# Machine-learning estimates for materials that may not exist (not calculations)

W₂MoSe₆ in P-6m2, mercury in an interstitial position (Hgᵢ), under the most favorable growth conditions for the defect / ML-r2SCAN+rVV10 with HSE06 band edges (remark: further charges may be stable) / formation energy with Fermi level in mid gap: 2.82 eV
Al₇BN₈ in Cm, arsenic-for-aluminum substitution (AsAl), under the most favorable growth conditions for the defect / ML-r2SCAN with HSE06 band edges (remark: further charges may be stable) / formation energy with Fermi level in mid gap: 3.16 eV
SiC in F-43m, As on Si's site / an ML model of the study of a defect (r2SCAN, against HSE06's band edges) (remark: further charges may be stable) / defect's formation energy in mid-gap, under the growth that favours it: 1.05 eV
In₄SbP₃ in P-43m, silicon-for-phosphorus substitution (SiP), under the most favorable growth conditions for the defect / ML-r2SCAN+rVV10 with HSE06 band edges (remark: further charges may be stable) / formation energy with Fermi level in mid gap: 0.95 eV
SbI₃ in R-3, hydrogen in an interstitial position (Hᵢ), under the most favorable growth conditions for the defect / ML-r2SCAN+rVV10 with HSE06 band edges (remark: further charges may be stable) / formation energy with Fermi level in mid gap: 1.71 eV
In₃AlP₄ in P-43m, beryllium-for-aluminum substitution (BeAl) / an ML model of the study of a defect (r2SCAN, against HSE06's band edges) (remark: further charges may be stable) / defect's formation energy in mid-gap, under the growth that favours it: 0.42 eV
CdBe₂Se₃ in Fdd2, carbon-for-selenium substitution (CSe) / an ML model of the study of a defect (r2SCAN, against HSE06's band edges) (remark: further charges may be stable) / defect's formation energy in mid-gap, under the growth that favours it: 3.07 eV
Al₂S₃(SeS₃)₂ in P2₁/c, yttrium-for-aluminum substitution (YAl), under the most favorable growth conditions for the defect / ML-r2SCAN+rVV10 with HSE06 band edges (remark: further charges may be stable) / formation energy with Fermi level in mid gap: 1.19 eV
Na₅ReO₆ in P-1, vacant rhenium site (VRe), under the most favorable growth conditions for the defect / ML-r2SCAN with HSE06 band edges (remark: further charges may be stable) / formation energy with Fermi level in mid gap: 5.54 eV
Bi4Ge3O12 in I-43d, Cl on O's site, in the growth that favours it most / ML-r2SCAN with HSE06 band edges (remark: further charges may be stable) / formation energy with Fermi level in mid gap: 1.63 eV
LiZn₂InS₄ in I-42m, copper-for-zinc substitution (CuZn), under the most favorable growth conditions for the defect / ML-r2SCAN with HSE06 band edges (remark: further charges may be stable) / formation energy with Fermi level in mid gap: 0.31 eV
BaAgScSe3 in P21/m, interstitial H, in the growth that favours it most / ML-r2SCAN+rVV10 with HSE06 band edges (remark: further charges may be stable) / formation energy with Fermi level in mid gap: 1.82 eV
Y2ZnO4 in Fd-3m, O vacancy, in the growth that favours it most / ML-r2SCAN with HSE06 band edges (remark: further charges may be stable) / formation energy with Fermi level in mid gap: 0.72 eV
Sc₂SeS₂ in Immm, magnesium-for-scandium substitution (MgSc), under the most favorable growth conditions for the defect / ML-r2SCAN with HSE06 band edges (remark: further charges may be stable) / formation energy with Fermi level in mid gap: 0.45 eV
TiGeTe₆ in C2/m, iodine-for-tellurium substitution (ITe), under the most favorable growth conditions for the defect / ML-r2SCAN+rVV10 with HSE06 band edges (remark: further charges may be stable) / formation energy with Fermi level in mid gap: 0.98 eV
Cu₂ZnGeSe₄ in I-42m, antimony-for-germanium substitution (SbGe), under the most favorable growth conditions for the defect / ML-r2SCAN with HSE06 band edges (remark: further charges may be stable) / formation energy with Fermi level in mid gap: 1.08 eV
Ca₄Bi₂O in I4/mmm, carbon-for-oxygen substitution (CO), under the most favorable growth conditions for the defect / ML-r2SCAN+rVV10 with HSE06 band edges (remark: further charges may be stable) / formation energy with Fermi level in mid gap: 1.84 eV
Cu₂Ga₂Se₃S in P-1, vacant sulfur site (VS), under the most favorable growth conditions for the defect / ML-r2SCAN with HSE06 band edges (remark: further charges may be stable) / formation energy with Fermi level in mid gap: 1.70 eV
BaHf(BO₃)₂ in R-3c, vacant oxygen site (VO) / an ML model of the study of a defect (r2SCAN, against HSE06's band edges) (remark: further charges may be stable) / defect's formation energy in mid-gap, under the growth that favours it: 1.51 eV
AgIn₂AsTe₂ in Cc, silicon-for-arsenic substitution (SiAs), under the most favorable growth conditions for the defect / ML-r2SCAN+rVV10 with HSE06 band edges (remark: further charges may be stable) / formation energy with Fermi level in mid gap: 0.99 eV
SiO(SO3) in P3m1, Cl on O's site, in the growth that favours it most / ML-r2SCAN with HSE06 band edges (remark: further charges may be stable) / formation energy with Fermi level in mid gap: 2.19 eV
ZnZrNb2O8 in P2, Ru on Nb's site, in the growth that favours it most / ML-r2SCAN with HSE06 band edges (remark: further charges may be stable) / formation energy with Fermi level in mid gap: 0.35 eV
Ac₃AsSe₃ in R3c, lithium-for-selenium substitution (LiSe), under the most favorable growth conditions for the defect / ML-r2SCAN with HSE06 band edges (remark: further charges may be stable) / formation energy with Fermi level in mid gap: 0.69 eV
Mg₃Cd₂Be₅Te₁₀ in P1, Dy replacing Te / an ML model of the study of a defect (r2SCAN+rVV10, against HSE06's band edges, with one trapped carrier's self-interaction removed) (remark: further charges may be stable) / defect's formation energy in mid-gap, under the growth that favours it: 3.82 eV